Machine-learning estimates

We ran ML-HSE06 hybrid DFT on tetragonal Ag2RhF5 [P4/mmm, #123] and found that its estimated bandgap is 2.41 eV.
We ran ML-r²SCAN+rVV10 on tetragonal CuAuTe2 [I-42d, #122] and found that its modulus of elasticity in shear is 9.4 GPa.